Zn<sub>3</sub>Si<sub>6</sub>Sb<sub>3</sub>Ir<sub>8</sub> (F-43m, no. 216) | ML-DFT (r2SCAN) | unscreened plasma energy of free electrons 2.77 eV
Rb<sub>3</sub>Ir<sub>2</sub>H<sub>9</sub> (P6<sub>3</sub>/mmc, no. 194) | ML-DFT (r2SCAN) | hole mass (in the ab plane) 37 m_e